{"compound": "CdZn2Te2S", "space_group": "Cmc2_1, #36", "method": "ML-r2SCAN+rVV10", "B0 [GPa]": 56}